A fitted model's guesses (not simulated directly)

We ran ML-r2SCAN on Cu₅Sn₂Sb₂Te₃Pb₂ [Pnma] and found that its lowest of the three principal unscreened plasma energies is 1.42 eV.
We ran ML-r2SCAN on As₄TeSe₂ [Cmcm] and found that its lowest of the three principal unscreened plasma energies is 1.06 eV.
When Hf4Ti4Al3In3 [Cm] is calculated with ML-r2SCAN, the lowest of the three principal unscreened plasma energies is 1.54 eV.
When VFe₂ [P6₂22] is calculated with ML-r2SCAN, the lowest of the three principal unscreened plasma energies is 3.46 eV.
We ran ML-r2SCAN on HfTiIn5 [P4/mmm] and found that its lowest of the three principal unscreened plasma energies is 3.82 eV.
When Sm2Y2Th2Ge7 [P2/m] is calculated with ML-r2SCAN, the lowest of the three principal unscreened plasma energies is 1.96 eV.
We ran ML-r2SCAN on MnIr₂Ga₄ [R3̄m] and found that its lowest of the three principal unscreened plasma energies is 3.13 eV.
When LaCuAl₂Ge [I4mm] is calculated with ML-r2SCAN, the lowest of the three principal unscreened plasma energies is 2.68 eV.
When Cu₂BZn₆ [C2/m] is calculated with ML-r2SCAN, the lowest of the three principal unscreened plasma energies is 5.76 eV.
We ran ML-r2SCAN on Ho₅Sn₂Sb₂ [Cmce] and found that its lowest of the three principal unscreened plasma energies is 1.63 eV.
When ScHfRuGa [P4mm] is calculated with ML-r2SCAN, the lowest of the three principal unscreened plasma energies is 2.84 eV.
When FeCo₇CuPd₂ [Fmm2] is calculated with ML-r2SCAN, the lowest of the three principal unscreened plasma energies is 5.27 eV.